Calculated results with some random noise added

| Compound | System | Theory | Remark | Binding energy for neutral defects (energy released on pairing) [eV] |
|---|---|---|---|---|
| m-HfO2 | complex formed by S incorporated on the O sublattice and Sn incorporated on the Hf sublattice | approximate HSE06 | a level of S_O–Sn_Hf may be missing | 0.99 |